Machine-learning estimates (not simulated directly).

At the ML-r2SCAN with HSE06 band edges level, a CuZn contact to 4H-SiC (000$\bar{1}$) (remark: this method failed a lab check) shows an electron barrier of 2.6 eV.

At the ML-r2SCAN+rVV10 level, tetragonal Mo$_5$Si$_3$ (101) on cubic AlP (100) (remark: this method failed a lab check) shows a work of separation of 2.9 J/m².

According to ML-r2SCAN+rVV10, amorphous boron niobium oxide (B$_{0.56}$Nb$_{0.44}$O$_{1.94}$) (remark: a learned potential made the glass) has a formation energy of -2.7 eV/atom.

At the ML-r2SCAN+rVV10 level, trigonal CuScS$_2$ (11$\bar{2}$0) on cubic Cu$_3$TaS$_4$ (100) (remark: this method failed a lab check) shows a work of separation of 0.9 J/m².

At the ML-r²SCAN level, a TiPt$_8$ contact to ZnO (0001) shows an interface energy of 0.8 J/m².

At the ML-r2SCAN+rVV10 level, amorphous Bi91Co9 oxide (remark: a learned potential made the glass) shows a formation energy of -1.3 eV/atom.

According to ML-r2SCAN+rVV10, bilayer Sb$_2$S$_2$O (remark: this method failed a lab check) has a work of separation of 0.35 J/m².

According to ML-r²SCAN, La$_4$Ti$_2$Co$_3$Ni$_2$Pd$_7$ (R$\bar{3}$m) has a formation energy of -0.5 eV/atom.

According to ML-r²SCAN, amorphous bismuth yttrium strontium oxide (Bi$_{0.49}$Y$_{0.3}$Sr$_{0.21}$O$_{1.395}$) (remark: a learned potential made the glass) has a formation energy of -2.2 eV/atom.

According to ML-r2SCAN with HSE06 band edges, S-site N ($\mathrm{N_{S}}$) in Ag$_2$In$_2$Se$_3$S (C2) (in the growth that favours it most) (remark: further charges may be stable) has a formation energy with Fermi level in mid gap of 3.4 eV.

At the ML-r²SCAN level, CeRu2B2 (Fddd) shows a phonon-limited resistivity at 300 K of 67 μΩ cm.

According to ML-r2SCAN+rVV10, bilayer LiClO$_2$ (remark: this method failed a lab check) has a work of separation of 0.29 J/m².

At the ML-r²SCAN level, the a-SiO$_2$/a-HfO$_2$ heterostructure with a ternary oxide interlayer of 75 cation% B and 25 cation% Ba (remark: a learned potential made the glass; this method failed a lab check; the HfO2 is largely crystalline) shows a threshold shift of -0.68 V.

According to ML-r²SCAN, Ca$_8$PtPd$_2$ (C2/m) has a bulk modulus of 30 GPa.

At the ML-r²SCAN level, Sr$_2$TiSnN$_4$ (I$\bar{4}$) shows a hole mass of 1.6 m_e.

At the ML-r2SCAN+rVV10 level, TlAg$_2$OsCl$_8$ (P4/nmm) shows a predicted band gap of 0.0 eV.

According to ML-r²SCAN, IAl$_3$Cu (Pm$\bar{3}$m) has a plasma frequency of 4.7 eV.

At the ML-r2SCAN with HSE06 band edges level, O-site N ($\mathrm{N_{O}}$) in TiGeO$_4$ (Cmmm) (remark: further charges may be stable) shows a transition level above valence band (+1/0) of 0.3 eV.

At the ML-r2SCAN with HSE06 band edges level, interstitial O in LaTaO4 (C2/c) (remark: further charges may be stable) shows a transition level above valence band (+1/0) of 0.9 eV.

At the ML-RPBE level, the (212) surface of Sc2TiAlO (P4/mmm) shows an adsorption energy of H by RPBE of -0.9 eV.

According to ML-r2SCAN+rVV10 with HSE06 band edges, ML h-BN contacted by Ni (110) (remark: this method failed a lab check) has an electron barrier of 2.0 eV.

According to ML-r2SCAN+rVV10, bilayer Nb$_3$Se$_8$ (remark: this method failed a lab check) has a work of separation of 0.37 J/m².

At the ML-DD-RSH-CAM with spin-orbit coupling level, Sb4O7 (P-1) shows a predicted band gap of 4.1 eV.

At the ML-r2SCAN+rVV10 level, cubic Co$_2$MnSi (110) on hexagonal Sc$_2$O$_2$S (0001) (remark: this method failed a lab check) shows a work of separation of 1.1 J/m².